# Estimates from a network trained on simulations for possibly hypothetical materials (not simulated directly)

hexagonal SrAgSb (P63mc, No. 186) by ML-r2SCAN+rVV10 => phonon contribution to the Helmholtz free energy (T = 200 K) -20 meV atom⁻¹